Calculated results with some random noise added

Ge on the Al site beside a Cl_O substitution in α-Al2O3 was studied in approximate HSE06, where its defect-pair binding energy for Cl_O(+1) + Ge_Al(-1) → Cl_O–Ge_Al(0) equals 1.04 eV.

Within approximate HSE06, the Zr_Si substitutional defect and N substituting for O on neighbouring sites in α-quartz SiO2 is found to have an energy released by the reaction N_O(0) + Zr_Si(0) → N_O–Zr_Si(0) of -0.29 eV.

Within approximate HSE06, scandium on the gallium site beside manganese replacing a gallium atom in wurtzite GaN [P63mc] is found to have a pair binding energy at total charge -1 of 0.23 eV.

Within approximate HSE06, one O atom in an interstitial position and one N atom in place of a host Ge atom side by side in germanium is found to have a complex binding energy, N_Ge(-1) + O_i(0) → N_Ge–O_i(-1) of 0.5 eV.

Within approximate HSE06, the C_O-Li_i pair in monoclinic Ga2O3 (remark: the host may rearrange around C_O–Li_i(+4)) is found to have an energy lowering upon pairing, C_O(+3) + Li_i(+1) → C_O–Li_i(+4) of -0.94 eV.

The Lu_Hf-Zr_Hf pair in monoclinic HfO2 [P21/c] was studied in approximate HSE06, where its binding energy (positive if they attract) (Fermi level at the conduction band's bottom) equals -0.42 eV.

Within approximate HSE06, Sb on Si's site next to interstitial H in silicon is found to have a fixed-charge binding energy (q = +2) of -0.36 eV.

Within approximate HSE06, a nearest-neighbor pair of W on the Hf site and Mg replacing a Hf atom in HfZrO4 [Pc] (an ordered alloy) is found to have a binding energy of the pair in charge state 0 of 0.62 eV.